| compound | space group | system | method | remark | result |
|---|---|---|---|---|---|
| MgNi2TeO6 | P21/c, #14 | - | ML-r²SCAN+U+rVV10 | - | mean electron mass 0.42 electron masses |
| magnesium beryllium sulfide (MgBe3S4) | R3m, #160 | - | ML-r²SCAN+rVV10 | - | estimated band gap 3.03 eV |
| Na6SeS5 | P321, #150 | Cu(i) | an ML model of the study of a defect (r²SCAN, against HSE06's band edges) | further charges may be stable | defect's formation energy in mid-gap, under the growth that favours it 1.10 eV |
| barium tin oxide (BaSnO3) | Pm-3m, #221 | Na(Ba) | ML-DD-RSH-CAM | further charges may be stable | transition level above valence band (+1/0) 0.84 eV |
| Na2HgGeS4 | Pmn21 | - | ML-r²SCAN | - | shear modulus 10.3 GPa |
| lanthanum yttrium scandium silicide (LaYSc2Si2) | P-42m, #111 | - | ML-r²SCAN | - | plasma frequency 2.06 eV |
| Cu (001)/Zr-terminated SrZrO3 (101) interface | - | - | ML-r²SCAN+rVV10 | this method failed a lab check | work of separation 1.32 J/m² |
| C8H6BrNS | P212121, #19 | - | ML-r²SCAN+rVV10 | - | hole mass 6.6 m_e |
| Al10GeMoO13 | Fm-3m | - | ML-r²SCAN | - | hole mass 5.5 m_e |
| Ti3AlC (110) on top of ScAlN2 (010) [wurtzite (10-10)] | - | - | ML-r²SCAN+rVV10 with HSE06 band edges | this method failed a lab check | electron barrier 1.51 eV |
| Ca5N4S | Cm, #8 | - | ML-HSE06 | - | estimated band gap 1.42 eV |
| C9H12Cu2N8O3 | P-1, #2 | - | ML-r²SCAN+rVV10 | - | estimated band gap 1.68 eV |
| amorphous Sr44Zr31Hf25 oxide | - | - | ML-r²SCAN+rVV10 | a learned potential made the glass | density 5.85 g/cm³ |
| CaSb3F15 | P2/c, #13 | - | ML-r²SCAN | - | mean electron mass 1.51 electron masses |
| Ba2P7Cl | P21/m, #11 | - | ML-r²SCAN+rVV10 | without LO-TO splitting | top optical phonon 472 cm⁻¹ |
| CaIrTeO6 | P3m1 | - | ML-r²SCAN | - | mean lattice thermal conductivity with one isotope of each element at 300 K by the Boltzmann equation in r2SCAN 7.9 W/(m K) |
| titanite (CaTiSiO5) | C2/c, #15 | (010) face, from the bulk band edges | ML-r²SCAN | - | ionization potential 7.68 eV |
| TiRe (100) on top of PrOBr (001) | - | - | ML-r²SCAN+rVV10 with HSE06 band edges | this method failed a lab check; 4f levels left out | electron barrier 1.37 eV |
| potassium nickel oxide (K3NiO2) | P42/mnm, #136 | (221) face | ML-r²SCAN | - | surface energy 0.36 J/m² |
| intermetallic MgCu8Ga3 | P-3, #147 | - | ML-r²SCAN | - | plasma frequency 6.50 eV |
| platinum silicide (Pt4Si) | I4/m, #87 | - | ML-r²SCAN | - | resistivity at 300 K 12.7 μΩ cm |
| PtGa2–InAlAs2 (001) interface | - | - | ML-r²SCAN | - | interface energy 0.79 J/m² |
| intermetallic TaPtAg | Imm2, #44 | - | ML-r²SCAN | - | plasma frequency 5.41 eV |
| double perovskite NaCa2IO6 | - | - | ML-HSE06 | - | estimated band gap 4.97 eV |